ML estimates (not first-principles results)

We ran ML-r²SCAN+rVV10 on Al6Se7 (No. 11) and found that its N(E_F) is 0.0477 per eV per atom.
When AlHfTa (No. 74) is calculated with ML-r2SCAN meta-GGA, the N(E_F) is 0.69 per eV per atom.
We ran ML-r2SCAN meta-GGA on ZnPd9Mo2 (No. 123) and found that its N(E_F) is 0.65 per eV per atom.
When LaAgPdAu4 (P42/mnm) is calculated with ML-r2SCAN meta-GGA, the N(E_F) is 0.317 per eV per atom.